Estimated by a model fitted to DFT

Compound, Functional, Remark, Work of separation [J/m²]
Au(111) (Fm3̄m)/Sb₂AsS₂(201̄) (C2/m) interface, ML-r2SCAN+rVV10, this method failed a lab check: work of separation, 0.9
PtAl(111) (P2₁3)/LiGa(111) (Fd3̄m) interface, ML-r2SCAN+rVV10, -, 2.4
Pd₂Ge(101̄0) (P6̄2m)/Pd₂Si(101̄0) (P6̄2m) interface, ML-r2SCAN+rVV10, -, 4
Ni(111) (Fm3̄m)/ScGe(111) (Cmcm) interface, ML-r2SCAN+rVV10, -, 3.2
Ti(0001)/OsB₂(110) stack, ML-r2SCAN+rVV10, "this method has passed no lab check, and failed one on pairs that react", 5.5
Nb₄O₅(201) (P4₂/nmc)/ScVO₄(100) (I4₁/amd) interface, ML-r2SCAN+rVV10, this method failed a lab check: work of separation, 1.7
Pt(001)/Ta-terminated Ta₂N(0001) stack, ML-r2SCAN+rVV10, "this method has passed no lab check, and failed one on pairs that react", 7
F-43m BeTe(111)B on P-3m1 CaMg2Sb2(0001), ML-r2SCAN+rVV10, -, 0.9
Al(100) (Fm3̄m)/HfSi(001) (Pnma) interface, ML-r2SCAN+rVV10, -, 2.2
Fm-3m InTe(110) on P6/mmm TaB2(10-12), ML-r2SCAN+rVV10, -, 2
LaTe(100) (Fm3̄m)/Nb₃B₂(110) (P4/mbm) interface, ML-r2SCAN+rVV10, -, 2.5
FeAl₆(100) (Cmcm)/TiO₂(110) (P4₂/mnm) interface, ML-r2SCAN+rVV10, this method failed a lab check: work of separation, 1.5